Values estimated by a neural network

We ran an ML model of a learned potential on amorphous Al$_{0.56}$Si$_{0.34}$Sc$_{0.1}$O$_{1.386}$N$_{0.189}$ and found that its ρ$_{mass}$ is 2.8 g/cm³.

We ran ML-r²SCAN+rVV10 with HSE06 band edges on P2/c GdTaO$_4$(001) on top of Pnma LaBO$_3$(101) (remark: 4f levels left out) and found that its hole barrier from GdTaO$_4$ into LaBO$_3$ is -0.4 eV.

When a bilayer of LiHf$_2$O$_2$Br$_6$ is calculated with ML-r²SCAN+rVV10 (remark: this method failed a lab check), the work of adhesion (W$_{ad}$) is 0.24 J/m2.

We ran ML-r²SCAN+rVV10 on amorphous Ag$_4$Te$_{37}$Se$_{59}$ (remark: a learned potential made the glass) and found that its formation energy E$_f$ is 0.1 eV per atom.

We ran ML-DFT-HSE06 on C$_6$H$_{12}$MnB$_8$O$_4$ (space group P$\bar{1}$) and found that its high-frequency dielectric constant is 2.7.

When the (111) surface of Au4GeS4 (space group P21/c) is calculated with an ML model of the study of adsorption in HSE06+D4 (starting from r²SCAN's structures), the H adsorption energy (HSE06+D4) is 0.0 eV.

When BiSbAs$_2$Se$_4$S$_2$ (space group Amm2) is calculated with ML-DFT-r2SCAN, the r2SCAN high-frequency relative permittivity is 15.

We ran ML-r²SCAN with HSE06 band edges on a film of Mg$_2$La on Si(001) (remark: this method failed a lab check) and found that its Schottky barrier Φ$_n$ is 0.2 eV.